Machine-learning estimates, not calculations

We ran ML-predicted hybrid DFT (HSE06) on an O–P defect pair (O_i–P_N) in hexagonal GaN and found that its binding energy (positive if they attract) (P_N(0) + O_i(-2) → P_N–O_i(-2)) is 0.18 eV.
When a vacancy–Na defect pair (V_O–Na_Zr) in zircon-type ZrSiO4 is calculated with ML-hybrid DFT (HSE06) (remark: shallow levels aren't counted), the transition level above valence band (+2/+1) is 0.14 eV.
When vacancy-mediated Mn diffusion on the N sublattice in WC-type TaN is calculated with surrogate DFT (r2SCAN), the migration barrier is 4.79 eV.
When diffusion of interstitial H in ordered crystalline InGaZnO4 (1- charge state) is calculated with ML-DFT (r2SCAN), the migration barrier is 0.89 eV.
We ran ML-DFT (r2SCAN) on diffusion of interstitial Fe in wurtzite ZnO (neutral charge state) and found that its migration barrier is 0.64 eV.
When an O–Y defect pair (O_i–Y_Si) in α-quartz SiO2 is calculated with ML-predicted hybrid DFT (HSE06) (remark: shallow levels aren't counted), the transition level above valence band (0/-1) is 2.98 eV.
We ran ML-estimated hybrid DFT (HSE06) on a W–Lu defect pair (W_Hf–Lu_Hf) in o-HfO2 [Pca2_1] (remark: shallow levels aren't counted) and found that its transition level below conduction band (+1/0) is 2.91 eV.
When La on Hf's site next to interstitial F in HfZrO4 [Pc] (an ordered alloy) is calculated with ML-estimated hybrid DFT (HSE06) (remark: shallow levels aren't counted), the transition level below conduction band (0/-2) is 4.08 eV.
When a Cl–Al defect pair (Cl_Se–Al_W) in 2H-WSe2 is calculated with ML-estimated hybrid DFT (HSE06), the binding energy (positive if they attract) (between neutral defects) is 2.18 eV.
We ran surrogate hybrid DFT (HSE06) on a Ti–Mn defect pair (Ti_Al–Mn_Al) in wurtzite AlN and found that its binding energy (positive if they attract) (between neutral defects) is 2.04 eV.
When a Sc–N defect pair (Sc_C–N_C) in cubic diamond (C) is calculated with ML-predicted hybrid DFT (HSE06) (remark: shallow levels aren't counted), the transition level above valence band (+1/0) is 0.76 eV.
We ran surrogate hybrid DFT (HSE06) on a C–Be defect pair (C_La–Be_La) in hexagonal La2O3 [P-3m1] and found that its binding energy (positive if they attract) (Be_La(+2) + C_La(+3) → Be_La–C_La(+5)) is 0.47 eV.
We ran surrogate hybrid DFT (HSE06) on a Be–Al defect pair (Be_Si–Al_C) in 4H-SiC and found that its binding energy (positive if they attract) (Fermi level at the valence band's top) is 3.36 eV.
When a Sc–Ga defect pair (Sc_Ge–Ga_Si) in zinc-blende SiGe [F-43m] (an ordered alloy) is calculated with ML-hybrid DFT (HSE06) (remark: shallow levels aren't counted), the transition level above valence band (0/-1) is 0.17 eV.
We ran estimated hybrid DFT (HSE06) on a Se–F defect pair (Se_S–F_S) in molybdenite (MoS2) [P6_3/mmc] and found that its binding energy (positive if they attract) (F_S(0) + Se_S(0) → F_S–Se_S(0)) is 0.05 eV.
We ran surrogate hybrid DFT (HSE06) on a Fe–F defect pair (Fe_Al–F_O) in alpha-Al2O3 [R-3c] and found that its binding energy (positive if they attract) (F_O(-1) + Fe_Al(-2) → F_O–Fe_Al(-3)) is 1.35 eV.
When a Na–Be defect pair (Na_i–Be_Ga) in monoclinic Ga2O3 is calculated with ML-predicted hybrid DFT (HSE06) (remark: shallow levels aren't counted), the transition level above valence band (+1/0) is 0.61 eV.
When vacancy-mediated Ga diffusion on the Te sublattice in zinc-blende ZnTe (1+ charge state) is calculated with estimated DFT (r2SCAN), the migration barrier is 1.6 eV.
When a Cu–Hf defect pair (Cu_i–Hf_B) in zinc-blende BN is calculated with ML-predicted hybrid DFT (HSE06) (remark: shallow levels aren't counted), the transition level below conduction band (+1/0) is 2.17 eV.
When a Li–Cd defect pair (Li_i–Cd_In) in cubic InP [F-43m] is calculated with estimated hybrid DFT (HSE06), the binding energy (positive if they attract) (Cd_In(-1) + Li_i(+1) → Cd_In–Li_i(0)) is 0.43 eV.
When a Cl–Ge defect pair (Cl_i–Ge_Si) in diamond cubic Si [Fd-3m] is calculated with ML-hybrid DFT (HSE06), the binding energy (positive if they attract) (Fermi level at the valence band's top) is -0.05 eV.
When diffusion of interstitial W in rutile SnO2 (4+ charge state) is calculated with ML-predicted DFT (r2SCAN), the migration barrier is 1.73 eV.
When a Se–As defect pair (Se_O–As_O) in MgO [Fm-3m] is calculated with ML-predicted hybrid DFT (HSE06) (remark: shallow levels aren't counted), the transition level above valence band (0/-1) is 3.33 eV.
We ran surrogate hybrid DFT (HSE06) on S on O's site next to interstitial O in alpha-SnO [P4/nmm] and found that its binding energy (positive if they attract) (Fermi level at the conduction band's bottom) is 0.16 eV.